Surrogate-model predictions

Task: estimate the ML-estimated r2SCAN+rVV10 result for MoS₂(0001) (P6₃/mmc) covered by Ti₃AlN(110) (Pm3̄m) (remark: this method failed a lab check: work of separation).
Answer: work of separation 2.25 J/m²